Machine-learning estimates, not calculations

[estimated HSE06] 3C-SiC [F-43m], Al on Si's site next to Mg on Si's site (remark: shallow levels aren't counted): 0/-1 level below the conduction band minimum = 1.72 eV
[surrogate HSE06] wurtzite BeO, Mg_Be substitution next to Se replacing an O atom (remark: shallow levels aren't counted): +2/+1 level relative to the VBM = 1.32 eV
[surrogate HSE06] zinc-blende AlAs, Ti replacing an Al atom beside Si replacing an As atom: reaction energy gain for Si_As(-1) + Ti_Al(+1) → Si_As–Ti_Al(0) = 0.65 eV
[estimated HSE06] HfZrO4 [Pc], P on Zr's site next to Ta on Hf's site, an ordered alloy: pair binding energy at total charge +3 = 0.17 eV
[ML-predicted HSE06] monoclinic HfO2, one W atom in place of a host Hf atom directly beside C substituting for O (remark: shallow levels aren't counted): -2/-3 thermodynamic level (from VBM) = 5.64 eV
[estimated HSE06] wurtzite AlN, complex of a C_Al substitution and interstitial N (remark: shallow levels aren't counted): depth of the 0/-2 level below the CBM = 1.52 eV
[estimated HSE06] beta-Ga2O3 [C2/m], nearest-neighbor pair of substitutional Sr on the Ga sublattice and substitutional Si on the O sublattice: equilibrium binding energy at the conduction band's bottom = -0.81 eV
[ML-predicted HSE06] fluorite CaF2, vacancy on the F sublattice paired with Li on the Ca sublattice at nearest-neighbour distance (remark: shallow levels aren't counted): transition level above valence band (+1/0) = 0.92 eV
[estimated HSE06] cubic Sc2O3, Y occupying one Sc site and F on the O sublattice side by side: energy released by the reaction F_O(0) + Y_Sc(0) → F_O–Y_Sc(0) = 0.2 eV
[ML-predicted HSE06] bulk hexagonal BN, Cl on the N sublattice with a vacant B site as its nearest neighbour: binding energy (positive if they attract) (Fermi level at the conduction band's bottom) = 4.85 eV
[surrogate HSE06] SiO2 [P3221], F_i in the +1 charge state, α-quartz: long-range migration barrier = 1.91 eV
[ML-HSE06] diamond cubic Si [Fd-3m], Ag on Si's site next to C on Si's site: binding energy of the neutral pair = 0.77 eV
[ML-predicted HSE06] zinc-blende SiGe, complex of silver in place of one germanium atom and lithium substituting for silicon, an ordered alloy (remark: shallow levels aren't counted): distance of the -2/-3 level below the conduction band = 0.01 eV
[ML-HSE06] monoclinic ZrO2, 1NN complex of an extra Zr atom between lattice sites with a single Mo atom replacing Zr: equilibrium binding energy at the host's own trapped hole's level = -1.35 eV
[ML-HSE06] HfSiO4 [I41/amd], Al in place of one Si atom next to a Ga_Si substitution: binding energy of the complex formed via Al_Si(0) + Ga_Si(0) → Al_Si–Ga_Si(0) = 0.48 eV
[estimated HSE06] GaP, interstitially diffusing La with charge +3, zinc-blende: migration energy = 1.56 eV